# Neural-network predictions for known or invented materials (not simulated directly)

Compound & Symmetry & Theory & Result \\
\hline
BaSr2Sb2O8 & R-3m & ML-r²SCAN & predicted derivative of the smallest direct gap with respect to ln V -2.76 eV \\
Au3InGe & P21/m & ML-r²SCAN & cohesive energy with SOC 3.39 eV/atom \\
CaBi$_{2}$O$_{4}$ & P1 & ML-r²SCAN & dimensionless Fröhlich hole–phonon coupling constant 5.2 \\
AcIn$_{2}$O(CO$_{3}$)$_{2}$ & C2 & ML-r²SCAN & cohesion energy 5.64 eV/atom \\